Machine-learning estimates, not calculations

Compound, Space group, System, Theory, Remark, Result
zinc-blende Si0.5Ge0.5, #216, "K dopant on a Si site complexed with a Sn dopant on a Ge site, compositionally ordered alloy", ML-estimated HSE, -, Eb for (K_Si-Sn_Ge)^{2-} from K_Si^{2-} + Sn_Ge^{0} (positive means attraction) 0.2 eV
Cu2O, Pn-3m, "Ni migration by the interstitial mechanism, cuprite, charge +2", ML-estimated HSE, -, migration barrier 0.74 eV
bixbyite diindium trioxide, -, Al dopant on an In site complexed with K in an interstitial position, estimated HSE, -, Eb for neutral pair from neutral constituents (positive means attraction) 0.27 eV
m-hafnium(IV) oxide, -, Ta dopant on a Hf site complexed with Cr in an interstitial position, surrogate HSE, shallow levels aren't counted, (3+/2+) thermodynamic transition level above the valence band edge 2.58 eV
GaN (gallium mononitride), -, Be dopant on a Ga site complexed with a W dopant on a Ga site, surrogate HSE, -, Eb for (Be_Ga-W_Ga)^{0} from Be_Ga^{1-} + W_Ga^{1+} (positive means attraction) 0.59 eV
HfSiO4, I41/amd, Fe on Hf's site next to Re on Hf's site, ML-HSE, shallow levels aren't counted, (0/1-) thermodynamic transition level above the valence band edge 3.81 eV
GaAs (gallium monoarsenide), -, "interstitial vanadium diffusion, charge state +3", ML-estimated r²SCAN, -, migration barrier 1.31 eV
2H-moly disulfide, #194, N dopant on a S site complexed with a vacant Mo site, ML-estimated HSE, shallow levels aren't counted, (2-/3-) thermodynamic transition level below the conduction band edge 0.17 eV
InGaZnO4 (indium gallium zinc oxide), #10, "Ca dopant on a Zn site complexed with a La dopant on a Ga site, compositionally ordered alloy", estimated HSE, -, "Eb for n-type limit, EF = Ec (positive means attraction) 0.06 eV"
corundum (aluminum(III) oxide), -, F dopant on an O site complexed with Mn in an interstitial position, ML-HSE, -, Eb for (F_O-Mn_i)^{5+} from F_O^{1+} + Mn_i^{4+} (positive means attraction) -1.37 eV
MgO (magnesium monoxide), -, Zn dopant on a Mg site complexed with a vacant O site, ML-HSE, -, Eb for (Zn_Mg-Vac_O)^{1+} from Zn_Mg^{0} + Vac_O^{1+} (positive means attraction) 0.43 eV
zinc-blende CdTe, F-43m, C on Te's site next to a vacancy of Te, ML-estimated HSE, shallow levels aren't counted, (0/2-) thermodynamic transition level above the valence band edge 1.51 eV
alpha-quartz SiO2, P3221, Te on O's site next to interstitial O, ML-estimated HSE, -, "Eb for p-type limit, EF = Ev (positive means attraction) 2.49 eV"
C, Fd-3m, S on C's site next to Se on C's site, ML-predicted HSE, shallow levels aren't counted, (2+/1+) thermodynamic transition level below the conduction band edge 2.96 eV
hexagonal boron nitride, #194, "interstitial Ru (Ru_i) diffusion, charge state +3", estimated r²SCAN, -, migration barrier 0.97 eV
Sc2O3, Ia-3, "Ge migration by the interstitial mechanism, bixbyite, charge 0", ML-estimated r²SCAN, -, migration barrier 1.05 eV